Within ML-DFT-r2SCAN, CsSn24O6N21 [C2/m, monoclinic] is found to have a modulus of elasticity in shear of 30.1 GPa. Within ML-DFT-r2SCAN, Rh4PdSc2 [R-3m, rhombohedral] is found to have a modulus of elasticity in shear of 68 GPa.